Estimates, from a fitted model

# ML-estimated total thermal conductivity [W/(cm K)]; ML-estimated hardness [GPa]; ML-estimated incompressibility [GPa]; ML-estimated formation enthalpy [eV per atom]
Rb3GaAs3F21, 0.0151 1.39 12.8 -2.6
Hg2ReSe4 (Pnma, #62), 0.0068 1.30 28.3 -0.24
RbMnO2, 0.0274 4.60 70 -2.0
RbMgBi, 0.0257 1.29 22.8 -0.56
Cs3Tb2I6Cl3, 0.00398 0.76 13.9 -2.0
Ce3Ni4Cl, 0.0438 3.50 75 -0.73
CrTlTe2, 0.0107 1.39 36.9 -0.38
Pna21 MgGeN2Yb0.02O0.012S0.018, 0.206 13.9 158 -0.79
RbY(WO4)2, 0.0281 4.37 107 -2.7
Tl2SeH2Cl4O2, 0.00477 0.51 15.0 -0.8
Lu2Hf2S7, 0.0122 4.22 74 -2.0
TmAs3P2, 0.0286 4.91 67 -0.58
K2ZrSeO6, 0.0440 6.5 122 -2.2
Ta4NiSi8, 0.152 11.2 189 -0.49
BaZnAs2, 0.0128 2.88 49.7 -0.8
CsSe, 0.0069 0.63 13.7 -1.1